Approximate values from a learned model for materials that may not exist (not simulated directly):

ML-r²SCAN with HSE06 band edges predicts that As on Ga's site in GaAlO3 (space group Pnma) (in the growth that favours it most) (remark: further charges may be stable) has a defect formation enthalpy with the Fermi energy at midgap of 1.65 eV.

ML-DFT-HSE06 gives Br on O's site in TiSb2O6(OH)2 (space group C2/m) (remark: further charges may be stable) a (+/0) defect level above the top of the valence band of 3.41 eV.